| crystal | symmetry | case | functional | remark | ε(0/−) − Ev [eV] |
|---|---|---|---|---|---|
| hexagonal CsCdBr3 | - | Se-on-Br substitution | ML-r²SCAN+rVV10 with HSE06 band edges | further charges may be stable | 1.72 |
| ordered In0.5Al0.5P | P-4m2 | P-on-Al antisite defect | ML-DFT-HSE06 | further charges may be stable | 2.02 |
| alpha-spodumene (LiAlSi2O6) | - | Mn-on-Al substitution | ML-DFT-HSE06 | further charges may be stable | 3.62 |
| Ba4Ta2O9 | P63/m | Mo-on-Ta substitution | ML-DD-RSH-CAM | further charges may be stable | 5.11 |